Estimates, from a fitted model

# ML-estimated elastic constant C11 [GPa]; ML-estimated bulk modulus B [GPa]
Mn0.0095Fe0.9405O: 229 154
W3Sb7: 188 123
Gd4Ti4GeO15: 297 187
Hf0.7Y0.3O1.909: 327 174
ScFe3Si2: 299 168
Fe0.1Co0.9Sb2O4: 66 51
B3C: 513 232
Na3Bi2F9: 87 47.7
Si0.8Ni6.32Ta0.264W0.616: 309 224
TiB1.98Al0.02: 648 248
CaH24O13: 39.5 24.6
Ce2RuK6: 13.0 7.9
Tl3SbSe3: 30.5 19.2
Ga1.71Pt0.29O: 173 118
Tb4Si2Se3O7: 195 117
Pb(MoO4)2: 111 53